Task: estimate the ML-r²SCAN result for Ce2Pt3Cu (Fmmm).
Answer: largest intraband plasma frequency 2.70 eV

Q: What does ML-r²SCAN give for Sr<sub>6</sub>Ta<sub>3</sub>Ge<sub>12</sub>Pt<sub>5</sub>Au<sub>12</sub> (P-4m2, #115)?
A: The largest intraband plasma frequency is 3.45 eV.

Task: estimate the ML-r²SCAN result for Ca<sub>2</sub>Mg<sub>4</sub>TiIn<sub>7</sub>Pd<sub>6</sub> (Cmcm, #63).
Answer: largest intraband plasma frequency 4.27 eV

Task: estimate the ML-r²SCAN result for ScAl<sub>3</sub>In (Cmcm, #63).
Answer: largest intraband plasma frequency 5.47 eV

Task: estimate the ML-r²SCAN result for La<sub>3</sub>ZnIn<sub>3</sub> (Pmm2, #25).
Answer: largest intraband plasma frequency 3.20 eV

Task: estimate the ML-r²SCAN result for Y<sub>5</sub>AgAu<sub>4</sub> (P4/mmm, #123).
Answer: largest intraband plasma frequency 5.29 eV

Q: What does ML-r²SCAN give for MoZn<sub>5</sub>Au<sub>2</sub> (Pbam, #55)?
A: The largest intraband plasma frequency is 4.49 eV.

Q: What does ML-r²SCAN give for Sc<sub>3</sub>RuMn<sub>2</sub>Ge<sub>3</sub> (Amm2, #38)?
A: The largest intraband plasma frequency is 3.23 eV.

Q: What does ML-r²SCAN+rVV10 give for SrLa<sub>2</sub>Te<sub>3</sub> (P-3m1, #164)?
A: The largest intraband plasma frequency is 3.25 eV.

Q: What does ML-r²SCAN give for Pa2NTe (R-3m)?
A: The largest intraband plasma frequency is 2.62 eV.

Task: estimate the ML-r²SCAN result for LaIr<sub>3</sub>Ga<sub>2</sub> (P6/mmm, #191).
Answer: largest intraband plasma frequency 7.68 eV

Task: estimate the ML-r²SCAN result for Sc5V6Pd5Rh6 (Cm).
Answer: largest intraband plasma frequency 2.34 eV

Q: What does ML-r²SCAN+rVV10 give for Sc<sub>6</sub>Ti<sub>6</sub>Mn<sub>3</sub>Te<sub>14</sub>Se (P1, #1)?
A: The largest intraband plasma frequency is 1.06 eV.

Task: estimate the ML-r²SCAN result for Sc<sub>8</sub>ZrO<sub>6</sub> (R-3, #148).
Answer: largest intraband plasma frequency 2.25 eV

Q: What does ML-r²SCAN give for La<sub>2</sub>Al<sub>4</sub>PdSb<sub>3</sub> (P-4m2, #115)?
A: The largest intraband plasma frequency is 3.74 eV.

Task: estimate the ML-r²SCAN result for CaScAu<sub>4</sub>Al<sub>2</sub> (R-3m, #166).
Answer: largest intraband plasma frequency 6.02 eV

Q: What does ML-r²SCAN give for MgIr<sub>4</sub>Pt<sub>3</sub> (P4/mmm, #123)?
A: The largest intraband plasma frequency is 5.92 eV.

Task: estimate the ML-r²SCAN+rVV10 result for Ru<sub>2</sub>ScInN (P4/mmm, #123).
Answer: largest intraband plasma frequency 4.86 eV

Q: What does ML-r²SCAN give for NiAuSn<sub>2</sub>Bi<sub>4</sub> (P3m1, #156)?
A: The largest intraband plasma frequency is 5.50 eV.

Q: What does ML-r²SCAN give for Li<sub>4</sub>Sb<sub>3</sub>O<sub>6</sub> (Cm, #8)?
A: The largest intraband plasma frequency is 3.71 eV.

Q: What does ML-r²SCAN+rVV10 give for Y8SiSb3Te4 (R-3m)?
A: The largest intraband plasma frequency is 3.90 eV.

Task: estimate the ML-r²SCAN result for Ca2PtPAl4 (Amm2).
Answer: largest intraband plasma frequency 4.50 eV

Task: estimate the ML-r²SCAN result for Y<sub>2</sub>MnI<sub>3</sub> (R-3m, #166).
Answer: largest intraband plasma frequency 1.51 eV

Task: estimate the ML-r²SCAN result for Sc2Pd9Te (P4/mmm).
Answer: largest intraband plasma frequency 3.28 eV